ML-r2SCAN gives Rb2TiF6 (P-3m1) a m*_DOS (electrons) of 33 m₀.
ML-r2SCAN+rVV10 predicts that KGeP (P2, monoclinic) has a m*_DOS (electrons) of 1.08 m₀.
ML-r2SCAN gives Li3NbO4 (P2/c, monoclinic) a m*_DOS (electrons) of 3.5 m₀.
ML-r2SCAN+U predicts that Bi12CoO20 (I23, cubic) has a m*_DOS (electrons) of 5.4 m₀.
ML-r2SCAN gives GdZn5Ni4O10 (C2/m, monoclinic) a m*_DOS (electrons) of 0.34 m₀.
ML-r2SCAN gives EuHf(PO4)2 (C2/m, monoclinic) a m*_DOS (electrons) of 1.03 m₀.
ML-r2SCAN gives Mg2MoO4 (Fd-3m, cubic) a m*_DOS (electrons) of 8.2 m₀.
ML-r2SCAN+U predicts that ZnMg9O10 (P-1, triclinic) has a m*_DOS (electrons) of 0.36 m₀.
ML-r2SCAN gives Ca2Zr3O8 (P21, monoclinic) a m*_DOS (electrons) of 2.60 m₀.
ML-r2SCAN gives olivine-type LiCdPO4 a m*_DOS (electrons) of 0.49 m₀.
ML-r2SCAN+U predicts that Sr2NiTeO6 (R-3m, rhombohedral) has a m*_DOS (electrons) of 1.42 m₀.
ML-r2SCAN+rVV10 predicts that O18H16S2 (P-6, hexagonal) has a m*_DOS (electrons) of 0.60 m₀.